Predictions of a model fitted to DFT for materials that may not exist.

ZnCuGeS4 (space group Cmmm), (151) surface
functional: ML-r²SCAN+rVV10
work function: 5.86 eV

ScInB (space group P-3m1, #164), (01-11) surface plane
functional: ML-r2SCAN
work function: 3.77 eV

La2B3C2 (space group Cmmm, #65), (101) surface plane
functional: ML-r2SCAN
work function: 2.40 eV

CuZn (space group P-6m2), (0001) surface
functional: ML-r2SCAN
work function: 4.52 eV